CaBAsO5 in C2/c | ML-r2SCAN (remark: without LO-TO splitting) | ω_max(Γ) 1053 cm^-1
Ca3CePa2Cl3O10 in P-1 | ML-PBEsol+U | ε_s 16.2
NbSnGeO6 in R3, (3-1-21) surface plane | ML-r2SCAN | γ_surf 0.49 J/m²
Co (0001) deposited on BaO (110) | ML-r2SCAN+rVV10 with HSE06 band edges | Schottky barrier to the conduction band 0.49 eV
Na3LiPu2S6 in C2/m, (001) surface plane | ML-r2SCAN+rVV10 | ionization potential (IP) 4.09 eV
MgZn2-type EuMg2 | ML-r2SCAN | unscreened plasma frequency 2.60 eV
La8P3Se5 in R-3m | ML-r2SCAN | rigidity modulus 41.5 GPa
film of ScAs on GaN (000-1) | ML-r2SCAN with HSE06 band edges (remark: this method failed a lab check) | Schottky barrier to the conduction band 0.48 eV